Read every value below as a machine-learned estimate of what the stated method would give, not as a calculation or measurement. Some random noise has been added.

The estimated r2SCAN number for the dopant segregation energy of the Sb-on-Si substitution at the boundary between Si(110) and a film of Ir (remark: an idealized interface) is about -1.19 eV.
At the estimated HSE06 level, the binding energy for the nearest-neighbour pair of the Sn_Ti substitutional defect and the Ti vacancy in TiO2 (P42/mnm) (remark: all defects neutral) is -0.1 eV.
Next is Ga occupying one Si site at the boundary between SiGe(001) and a film of amorphous Dy0.9Si0.1O1.55 (remark: an idealized interface; a learned potential made the glass), where estimated r2SCAN puts the dopant segregation energy (positive if the dopant prefers the semiconductor interior to every interface site) at about -0.1 eV.
Estimated HSE06 puts the pair binding strength (energy by which the neutral pair lies below its separate neutral constituents) for substitutional Re on the Al site and the Si_O substitutional defect side by side in θ-Al2O3 at 1.58 eV.
System: the Au(001)/β-gallia-type Ga2O3(010) interface after the addition of Mn at a dose of 1.0e15 cm^-2 (remark: not checked against measurements); functional: estimated r2SCAN; work of separation (relaxed, with the impurity staying on whichever surface gives the lower energy): 2.3 J/m².
Estimated r2SCAN predicts the relaxed work of separation for a layer of Pd(001) on a substrate of tungsten carbide-type MoC(10-10) with Cl at a coverage of 1 ML sandwiched between them (remark: not checked against measurements) to be 1.4 J/m².
Going by estimated r2SCAN, the interface segregation energy for As occupying one Si site at the junction of Ca and Si(110) (remark: an idealized interface) should be about -1.6 eV.
The estimated HSE06 prediction for the binding energy of the first-neighbour pair formed by substitutional C on the Sb site and one F atom in an interstitial position in GaSb (F-43m) (remark: all defects neutral) is 0.63 eV.
This section concerns the 1NN complex of the Pd_i defect with substitutional Ge on the Mo site in bulk 2H-MoS2, whose neutral-pair binding energy (positive when the pair is more stable than its separate neutral parts) in estimated HSE06 is 1.47 eV.
The predicted interfacial dopant segregation energy for the Li interstitial at the plane of contact between amorphous Sn0.6Zn0.4O1.6 and Si(001) (remark: an idealized interface; a learned potential made the glass), using estimated r2SCAN, is -2.19 eV.
